## triclinic C28F28VN2O8 (P-1, no. 2)
ML-r²SCAN+rVV10 results
energy separation to the next conduction band of the same spin: 0.19 eV

## tetragonal Th6ZrIn2Cu9 (I41/amd, no. 141)
ML-DFT (r2SCAN) results
N(E_F): 0.63 per eV per atom

## monoclinic Ho6TaCo3Ir2O21 (Cm, no. 8)
ML-DFT (r2SCAN) results
remark: 4f moments left out
magnitude of the spin polarisation P at the Fermi energy: 65.0 %

## Ca2RuIn (P-6m2)
ML-DFT (r2SCAN) results
average interband ε₂ between 800 and 2500 nm: 25.7

## triclinic Sn2FePtO6 (P1, no. 1), at T = 300 K
ML-r²SCAN+U results
median v_g of heat-carrying phonons: 2.71 km/s

## Ga2GeO5 (P-1)
ML-DFT (r2SCAN) results
modulus of elasticity: 211 GPa

## cubic Hg2Cu2OF6 (Fd-3m, no. 227)
ML-r²SCAN+U results
B/G: 3.90

## orthorhombic Hf2Zr3Rh (Cmmm, no. 65)
ML-DFT (r2SCAN) results
net magnetic moment μ: 0.000 μ_B/atom

## hexagonal Ba2Pd6As3 (P-62m, no. 189)
ML-DFT (r2SCAN) results
volume-normalized absorption cross section of a small nanosphere in water (400–700 nm): 17.2 μm²/μm³

## trigonal BaMg2P2 (P-3m1, no. 164), at T = 300 K
ML-r²SCAN+rVV10 results
ω at 50% κ_ph accumulation: 56.9 cm⁻¹

## orthorhombic Y2Ni2Sn (Immm, no. 71), neutral nickel vacancy
ML-DFT (r2SCAN) results
M_tot(with vacancy) − M_tot(pristine): 0.000 μB

## Hf2CoCuGa2 (P3m1)
ML-DFT (r2SCAN) results
square root of the mean-square Fermi velocity: 2.99 ×10⁵ m/s

## tetragonal TiMoNb2 (P4/mmm, no. 123)
ML-DFT (r2SCAN) results
energy of the lowest-lying plasmon: 10.1 eV

## trigonal Cs2ZrBr6 (P-31m, no. 162)
ML-r²SCAN+rVV10 results
hole effective mass along [001]: 1.56 m_0

## trigonal Ba7CaSn21Ge4As3 (P-3m1, no. 164)
ML-DFT (r2SCAN) results
square root of the mean-square Fermi velocity: 4.09 ×10⁵ m/s

## Sc3RhC4 (Immm)
ML-DFT (r2SCAN) results
volume-normalized absorption cross section of a small nanosphere in water (700–1350 nm): 5.94 μm²/μm³